A fitted model's guesses for possibly hypothetical materials (not calculations)

[ML-r2SCAN+U] GaTiF6 (space group R-3, #148), at 300 K: κL (isotopically pure) = 7 W/(m·K)